Machine-learning estimates, not calculations

| Crystal | Theory | Remark | Result |
|---|---|---|---|
| Th2N2Te(102)/praseodymium oxysulfide (01-11) stack | estimated r2SCAN+rVV10 | - | separation work 0.94 J m⁻² |
| gold(110)/LiZn(100) stack | estimated r2SCAN+rVV10 | - | separation work 2.45 J m⁻² |
| rhodium(111)/palladium silicide (0001) interface | estimated r2SCAN+rVV10 | this method has passed no lab check, and failed one on pairs that react | ideal work of separation (W_sep) 3.58 J m⁻² |
| nickel nitride (0001)/barium tritelluride (100) stack | estimated r2SCAN+rVV10 | this method failed a lab check: work of separation | separation work 2.34 J m⁻² |
| cobalt monosilicide (100)/HfIr3(110) stack | estimated r2SCAN+rVV10 | - | separation work 4.5 J m⁻² |
| V3B2(201)/yttrium scandate (100) stack | estimated r2SCAN+rVV10 | this method failed a lab check: work of separation | separation work 2.45 J m⁻² |
| indium monosulfide (010)/Ag2BaSnS4(010) stack | estimated r2SCAN+rVV10 | - | separation work 0.46 J m⁻² |
| KSmS2(10-14)/Cu2CdGeTe4(110) stack | estimated r2SCAN+rVV10 | - | separation work 0.49 J m⁻² |
| titanium silicon carbide (0001)/RbHoSe2(0001) stack | estimated r2SCAN+rVV10 | this method failed a lab check: work of separation | separation work 0.45 J m⁻² |
| Ti3B4(001)/tin telluride (100) stack | estimated r2SCAN+rVV10 | this method failed a lab check: work of separation | separation work 2.13 J m⁻² |
| Nb5Te4(110)/sodium hydride (100) stack | estimated r2SCAN+rVV10 | this method failed a lab check: work of separation | separation work 0.4 J m⁻² |
| YCu5(10-10)/YNi2(100) stack | estimated r2SCAN+rVV10 | - | separation work 3 J m⁻² |
| potassium zinc fluoride (100)/AgIn5Se8(001) stack | estimated r2SCAN+rVV10 | - | separation work 0.48 J m⁻² |
| VTc(100)/magnesium(10-10) stack | estimated r2SCAN+rVV10 | - | separation work 3.11 J m⁻² |
| CuAu(101)/magnesium fluoride (101) interface | estimated r2SCAN+rVV10 | this method failed a lab check: a work of adhesion's change between two substrates | ideal work of separation (W_sep) 0.49 J m⁻² |
| cubic germanium telluride (110)/cubic copper(I) iodide (110) stack | estimated r2SCAN+rVV10 | - | separation work 0.61 J m⁻² |
| Fd-3m LiGa(100) on Fm-3m NaBr(100) | estimated r2SCAN+rVV10 | this method failed a lab check: work of separation | separation work 0.51 J m⁻² |
| P63/mmc Ru(10-11) on Pnma PdSi(111) | estimated r2SCAN+rVV10 | - | separation work 4.47 J m⁻² |
| ScAlN2(010) [wurtzite (10-10)]/aluminum phosphate (0001) stack | estimated r2SCAN+rVV10 | - | separation work 2.44 J m⁻² |
| tantalum trisulfide (10-2)/trinickel silicide (110) stack | estimated r2SCAN+rVV10 | - | separation work 2.2 J m⁻² |
| Pm-3m FeNi3(100) on Im-3m Nb(100) | estimated r2SCAN+rVV10 | - | separation work 4.62 J m⁻² |
| calcium(111)/Ta-terminated tungsten carbide-type tantalum nitride (0001) interface | estimated r2SCAN+rVV10 | this method has passed no lab check, and failed one on pairs that react | ideal work of separation (W_sep) 2.64 J m⁻² |
| Cmcm CsCuO(110) on C2/m HgCdO2(010) | estimated r2SCAN+rVV10 | - | separation work 0.48 J m⁻² |
| zirconium(10-11)/Ba2OTe(001) stack | estimated r2SCAN+rVV10 | this method failed a lab check: work of separation | separation work 0.95 J m⁻² |